Properties predicted by machine learning for materials that may not exist (not calculations):

Al5 Mo1 in #182 / ML-r2SCAN / ρ(300 K) 11.1 micro-ohm cm
Li4CoH4 in I4/m / ML-r2SCAN / ρ(300 K) 22.3 micro-ohm cm
Nb7Ag in P4/nmm / ML-r2SCAN / ρ(300 K) 30.6 micro-ohm cm
C2 Fe1 Ta4 in #63 / ML-r2SCAN / ρ(300 K) 51 micro-ohm cm
Li1 W2 in #194 / ML-r2SCAN / ρ(300 K) 20.1 micro-ohm cm
Ca2GaCu3 in P63mc / ML-PBEsol / ρ(300 K) 21.7 micro-ohm cm
HfTaN in P4/nmm / ML-PBEsol+SOC / ρ(300 K) 23.6 micro-ohm cm
K2La2S3 in R-3m / ML-r2SCAN / ρ(300 K) 32.8 micro-ohm cm
niobium monoselenide in #166 / ML-PBEsol / ρ(300 K) 100 micro-ohm cm
ScNi4B in P6/mmm / ML-r2SCAN / ρ(300 K) 18.5 micro-ohm cm
Sr3Mg42Al3Bi4 in Pm-3n / ML-r2SCAN / ρ(300 K) 40.0 micro-ohm cm
Th2Mn12P7 in P6/mmm / ML-r2SCAN / ρ(300 K) 132 micro-ohm cm